# A fitted model's guesses for possibly hypothetical materials (not simulated directly)

| Formula | Theory | VBM of the film relative to the substrate [eV] |
|---|---|---|
| cubic cadmium sulfide (110)/copper indium diselenide (101) heterojunction | ML-r2SCAN+rVV10 with HSE06 band edges | -1.1 |
| lanthanum disilicate (001)/silicon (110) heterojunction, coincidence cell 3 | ML-r2SCAN+rVV10 with HSE06 band edges | -3.7 |
| lanthanum zirconate (110)/silicon (100) heterojunction, coincidence cell 2 | ML-r2SCAN+rVV10 with HSE06 band edges | -3.3 |
| gallium borate (10-14)/Rb2PtS2 (001) heterojunction, coincidence cell 3 | ML-r2SCAN+rVV10 with HSE06 band edges | -5.3 |
| Ba2OTe (001)/rubidium hexachlorotellurate (111) heterojunction | ML-r2SCAN+rVV10 with HSE06 band edges | 2.2 |
| Ca3BN3 (110)/strontium pyroniobate (010) heterojunction | ML-r2SCAN+rVV10 with HSE06 band edges | 3.7 |
| potassium chloride (110)/niobium pentoxide (111) heterojunction | ML-r2SCAN+rVV10 with HSE06 band edges | 0.1 |
| R3m InSe(0001) on R-3c LaAlO3(11-20) | ML-r2SCAN+rVV10 with HSE06 band edges | 1.8 |